Surrogate-model predictions

Formula & Theory & Remark & Work of separation [J/m²] \\
\hline
Im-3m W(110) on Fm-3m Mg2Sn(110) & estimated r2SCAN+rVV10 & this method failed a lab check: work of separation & 2.57 \\
BaAg$_5$(10$\bar{1}$0)/Ti$_8$C$_5$(01$\bar{1}$2) interface & estimated r2SCAN+rVV10 & - & 1.97 \\
hexagonal cobalt(10$\bar{1}$0)/thulium nitride (100) interface & estimated r2SCAN+rVV10 & this method failed a lab check: work of separation & 2.26 \\
I4/m Ti4O5(101) on Fm-3m InTe(111) & estimated r2SCAN+rVV10 & - & 2.29 \\
Fm-3m CaF2(110) on P4/nmm SrTiN2(001) & estimated r2SCAN+rVV10 & - & 0.65 \\
LaRh(010)/nickel disilicide (111) interface & estimated r2SCAN+rVV10 & - & 2 \\
zirconium dodecaboride (110)/cubic cadmium sulfide (110) interface & estimated r2SCAN+rVV10 & this method failed a lab check: work of separation & 1.64 \\
tungsten ditelluride (001)/tungsten disilicide (101) interface & estimated r2SCAN+rVV10 & - & 0.48 \\